To the reader: each result here is what a machine-learned model estimates the named functional would give, not a calculation or measurement. Some random noise has been added.

At the ML-estimated r2SCAN+rVV10 level, the film-substrate work of separation (including relaxation, with the impurity remaining on the surface where it is more stable) for the Mo(110)/La2SiO5(-101) (X1 oxyorthosilicate structure) boundary decorated with 6.9e14 P atoms per square centimetre (remark: this method failed a lab check: a work of adhesion's change between two substrates) is about 0.7 J/m².
Based on ML-estimated r2SCAN+rVV10, the relaxed interfacial work of separation for the Ag(111)/TaN(10-11) (ε-TaN structure) boundary decorated with a sheet density of 6.0e14 H atoms per cm² (remark: this method has passed no lab check, and failed one on pairs that react) is estimated at 1.14 J/m².
Evaluating the work of separation (relaxed separated slabs minus the joined interface, per unit area, with the impurity on its preferred side) for an interface holding Si at an areal density of 2.3 nm^-2 between Ag(001) and ZrO2(-111) (baddeleyite structure) (remark: this method failed a lab check: a work of adhesion's change between two substrates) with ML-estimated r2SCAN+rVV10 gives 1.0 J/m2.
The entry for the Cu(111)/trigonal boria-type B2O3(01-11) junction incorporating 5.1 C atoms per square nanometre (remark: not checked against measurements) records the ML-estimated r2SCAN work of adhesion (energy per area to part the interface into relaxed surfaces, leaving the impurity where the energy is lower) as 0.1 J/m².
Question: For Nb(110) in contact with FeB-type HfSi(210) across an interface containing H at 0.64 monolayer coverage (remark: not checked against measurements), what is the interfacial work of separation (both surfaces relaxed, impurity retained by the one that binds it more strongly) in ML-estimated r2SCAN? Answer: about 3.01 J/m².
Estimated work of adhesion (energy per area to part the interface into relaxed surfaces, leaving the impurity where the energy is lower) for Ca(111) bonded to B-ended W2B(001) (CuAl2 structure) with B at 8.1 atoms per nm² in between (remark: not checked against measurements) (ML-estimated r2SCAN): 2.7 J/m2.
Modelling an interface holding 0.62 ML of B between Ag(111) and Ta-ended ε-TaN-type TaN(0001) (remark: this method has passed no lab check, and failed one on pairs that react) with ML-estimated r2SCAN+rVV10, one finds that the relaxed work of separation (impurity left on the energetically preferred surface) is 2.6 J/m2.
Checked the ML-estimated r2SCAN+rVV10 film-substrate work of separation (including relaxation, with the impurity remaining on the surface where it is more stable) for the Rh(001)/LaAlO3(10-10) (rhombohedral perovskite structure) stack with Si at a dose of 1.1e15 cm^-2 between the layers (remark: this method failed a lab check: a work of adhesion's change between two substrates) and got 1.55 J/m².
This section concerns the Ag(001)/Ti-ended Ti5Si3(0001) (Mn5Si3 structure) junction incorporating 2/3 ML of N (remark: not checked against measurements), whose relaxed work of adhesion in ML-estimated r2SCAN is 0.5 J/m2.
With the ML-estimated r2SCAN+rVV10 functional, the relaxed adhesion energy (work per area to split the interface, minimized over which surface keeps the impurity) for the Pd(111)/wolframite-type ZnWO4(010) interface with B at 8.8 atoms per nm² (remark: this method failed a lab check: a work of adhesion's change between two substrates) works out to 1.2 J/m2.
For a system consisting of the Cu(001)/rock salt-type TiN(001) stack with 2.5 Cr atoms per square nanometre between the layers (remark: not checked against measurements), the ML-estimated r2SCAN separation energy per unit area (after relaxation, impurity kept on the side that minimizes the energy) is 1.36 J/m2.
The short answer is that the ML-estimated r2SCAN+rVV10 relaxed interfacial work of separation for the interface between Os(0001) and B-ended aluminium diboride-type NbB2(0001) containing an amount of O equivalent to 0.44 ML (remark: this method has passed no lab check, and failed one on pairs that react) is 1.30 J/m².
In the case of Na(110) bonded to TaN-ended TaN(0001) (ε-TaN structure) with a sheet density of 1.1e15 B atoms per cm² in between (remark: this method has passed no lab check, and failed one on pairs that react), the relaxed work of separation from ML-estimated r2SCAN+rVV10 is about 1.9 J/m2.
For an interface holding 8.1e14 atoms/cm² of H between Bi(0001) and W-ended W2B(001) (CuAl2 structure) (remark: this method has passed no lab check, and failed one on pairs that react), the ML-estimated r2SCAN+rVV10 work of separation after relaxation is 1.8 J/m².
What does ML-estimated r2SCAN+rVV10 give for the impurity-modified work of separation of an interface holding 3.3 F atoms per square nanometre between Tl(0001) and Mo2C(110) (ζ-Fe2N structure) (remark: this method has passed no lab check, and failed one on pairs that react)? 1.3 J/m2.
Within the ML-estimated r2SCAN+rVV10 approximation, the relaxed separation work for the NiAl(110)-on-MgF2(100) (rutile structure) interface carrying Si at a coverage of 0.46 ML (remark: this method failed a lab check: a work of adhesion's change between two substrates) takes the value 0.4 J/m².
Based on ML-estimated r2SCAN, the film-substrate work of separation (including relaxation, with the impurity remaining on the surface where it is more stable) for Ag(111) deposited over 7.0e14 atoms/cm² of F on sinoite-type Si2N2O(010) (remark: not checked against measurements) is estimated at about 0.3 J/m2.
Within ML-estimated r2SCAN+rVV10, the relaxed adhesion energy (work per area to split the interface, minimized over which surface keeps the impurity) for TiN(001) deposited over Cl at 0.12 monolayer coverage on zinc blende-type SiC(110) (remark: this method failed its lab check) comes to 0.7 J/m².
